Approximate values from a learned model for possibly hypothetical materials (not simulated directly):

Rb2UTeO7 in P21/c / ML-r²SCAN / non-SOC r2SCAN band gap 2.2 eV
K2SrThS4 in P1 / ML-r²SCAN / non-SOC r2SCAN band gap 3.0 eV
Ag2SiSeS2 in Cmc21 / ML-r²SCAN / non-SOC r2SCAN band gap 1.5 eV
H3C8SeS2Cl in P-1 / ML-r²SCAN / non-SOC r2SCAN band gap 1.7 eV
Ba2GeS4 in P2_1/m / ML-r²SCAN / non-SOC r2SCAN band gap 2.8 eV
KNO3 in R3m / ML-r²SCAN / non-SOC r2SCAN band gap 3.5 eV
AsP2H9O12 in P-1 / ML-r²SCAN / non-SOC r2SCAN band gap 5.4 eV
C24H18Br4O6PbS2 in P-1 / ML-r²SCAN / non-SOC r2SCAN band gap 3.0 eV
Ca2FePO6 in C2/m / ML-r²SCAN / non-SOC r2SCAN band gap 1.7 eV
AgYCr2O8 in I-4m2 / ML-r²SCAN / non-SOC r2SCAN band gap 1.1 eV
BaMgGa4O8 in P-31m / ML-r²SCAN / non-SOC r2SCAN band gap 3.7 eV
Ba2Bi2Se5 in P-3m1 / ML-r²SCAN / non-SOC r2SCAN band gap 0.9 eV
NaSeCN in P2_1/c / ML-r²SCAN / non-SOC r2SCAN band gap 4.0 eV
Mg3Ti3B8N8O9 in R3 / ML-r²SCAN / non-SOC r2SCAN band gap 1.9 eV
Er(OH)Se in Pnnm / ML-r²SCAN (remark: 4f levels left out) / non-SOC r2SCAN band gap 2.7 eV
K2(H3PO4)(SO4) in Pc / ML-r²SCAN / non-SOC r2SCAN band gap 6.1 eV
Pb2ZrO5 in P212121 / ML-r²SCAN / non-SOC r2SCAN band gap 1.6 eV
ThRhSb in Imm2 / ML-r²SCAN / non-SOC r2SCAN band gap 0.4 eV
Li2S·5H2O in Cmcm / ML-r²SCAN / non-SOC r2SCAN band gap 4.1 eV
C9H17SO3 in P2_1 / ML-r²SCAN / non-SOC r2SCAN band gap 4.6 eV
C13H21NaSn4 in P1 / ML-r²SCAN / non-SOC r2SCAN band gap 2.8 eV
P7H19IN2 in P2_1/c / ML-r²SCAN / non-SOC r2SCAN band gap 3.7 eV
RbGdBr4 in C2/c / ML-r²SCAN / non-SOC r2SCAN band gap 3.6 eV
NaLaSbH in I4mm / ML-r²SCAN / non-SOC r2SCAN band gap 0.8 eV
Bi2Sn2O7 in P4_12_12 / ML-r²SCAN / non-SOC r2SCAN band gap 3.0 eV
Rb2YIO6 in P2_1/c / ML-r²SCAN / non-SOC r2SCAN band gap 3.2 eV
Ca7Y7ScTe23Au8 in P2_12_12_1 / ML-r²SCAN / non-SOC r2SCAN band gap 0.9 eV
ordered Ba1.5Sr1.5YRhO6 in P-1 / ML-r²SCAN / non-SOC r2SCAN band gap 2.0 eV
MgBe3H8W3S2N10 in P-1 / ML-r²SCAN / non-SOC r2SCAN band gap 2.7 eV
Cu3Sr4O7 in Immm / ML-r²SCAN / non-SOC r2SCAN band gap 0.8 eV
Ge15Os3O14 in Cm / ML-r²SCAN / non-SOC r2SCAN band gap 2.2 eV
BaThV2Se8 in P-3m1 / ML-r²SCAN / non-SOC r2SCAN band gap 1.1 eV